Estimates for ideal, clean interfaces

crystal  functional  remark  work of separation [J/m²]
ruthenium(0001) coating on Sc-terminated scandium diboride (0001)  ML-estimated r2SCAN+rVV10  this method has passed no lab check, and failed one on pairs that react  4.6
fcc palladium(111)/orthorhombic strontium carbonate (100)  ML-estimated r2SCAN+rVV10  this method failed a lab check: work of separation  0.8
C15 YNi2(100)/fcc nickel(110)  ML-estimated r2SCAN+rVV10  -  3.9
hexagonal lanthanum(0001)/α-Ti3AlC2(0001)  ML-estimated r2SCAN+rVV10  -  2.7
orthorhombic CaAg(001)/C15 NdPt2(110)  ML-estimated r2SCAN+rVV10  -  2.4
D03 triiron silicide (110)/hexagonal hafnium(0001)  ML-estimated r2SCAN+rVV10  -  4.1
cubic zirconium nitride (100)/cubic cesium lead fluoride (100)  ML-estimated r2SCAN+rVV10  this method failed a lab check: work of separation  1.5
antiperovskite K3OI(100)/monoclinic magnesium tungstate (110)  ML-estimated r2SCAN+rVV10  -  1.2
cubic LuPd(110)/cubic zinc sulfide (110)  ML-estimated r2SCAN+rVV10  this method failed a lab check: work of separation  1.6
platinum(001) coating on lanthanum gallate (010)  ML-estimated r2SCAN+rVV10  this method failed a lab check: a work of adhesion's change between two substrates  2.2
hexagonal Sc5Si3(0001)/trigonal CaZn2P2(0001)  ML-estimated r2SCAN+rVV10  this method failed a lab check: work of separation  2
monoclinic molybdenum dioxide (10-1)/hexagonal BaAgSb(0001)  ML-estimated r2SCAN+rVV10  this method failed a lab check: work of separation  0.9
orthorhombic yttrium monosilicide (111)/tetragonal NbPd3(001)  ML-estimated r2SCAN+rVV10  -  3.3
Heusler Co2MnSn(100)/cubic potassium zinc fluoride (100)  ML-estimated r2SCAN+rVV10  this method failed a lab check: work of separation  1.6
Fm-3m Ni(110) on R-3c Ga2O3(01-12)  ML-estimated r2SCAN+rVV10  this method failed a lab check: work of separation  1.9
D0a TaNi3(100)/zircon-type yttrium orthovanadate (110)  ML-estimated r2SCAN+rVV10  this method failed a lab check: work of separation  1.6